{"formula": "W2MoSi3", "sg": "#129", "xc": "ML-r2SCAN", "rms band velocity at the Fermi level [×10⁵ m/s]": 4.96}
{"formula": "Mg2TiSiNi2O8", "sg": "#2", "xc": "ML-r2SCAN+U", "saturation magnetization [T]": 0.000}
{"formula": "NiPd4Ru3Rh", "sg": "#40", "xc": "ML-r2SCAN", "transverse acoustic velocity [km s⁻¹]": 2.80}
{"formula": "Rb2NaCoF6", "sg": "#12", "xc": "ML-r2SCAN+U", "width of the widest forbidden frequency range between phonon bands [cm⁻¹]": 60}